# Properties predicted by machine learning for known or invented materials (not first-principles results)

ML-r²SCAN+rVV10 run on ordered Mg1.25Zn1.75As2 (Pm, monoclinic) finished: E_form = -0.45 eV/atom
ML-HSE06 with spin–orbit coupling run on junction between In0.375Al0.1875Ga0.4375As and AlP0.625Sb0.375 grown on In0.1875Ga0.8125P(001) (remark: this method failed a lab check) finished: valence-band edge of In0.375Al0.1875Ga0.4375As above that of AlP0.625Sb0.375 = 0.06 eV
ML-DFT-r2SCAN run on glassy W–Al–O (22.2 at.% W, 4.5 at.% Al and 73.3 at.% O) (remark: a learned potential made the glass) finished: static dielectric constant ε_0 = 9.0
ML-DFT-r2SCAN run on InP(001) covered by ScNiGa2 finished: interface energy per unit area = 0.16 J/m^2
ML-DFT-r2SCAN run on AlRh2In4Si (P-6m2, hexagonal) finished: E_form = -0.38 eV/atom
ML-r²SCAN on a learned potential's paths run on Sc2Se3 (Cmce, orthorhombic), V_{Se} migration, ion charge: -2, path: the easiest finished: activation energy for migration = 1.61 eV
ML-DFT-r2SCAN run on WAlLa4NaSe2N6 (P-1, triclinic) finished: predicted band-gap energy = 2.14 eV
ML-r²SCAN with HSE06 band edges run on Si(111) covered by ScPd3, with B segregated at the interface (remark: this method failed a lab check) finished: electron Schottky barrier = 0.64 eV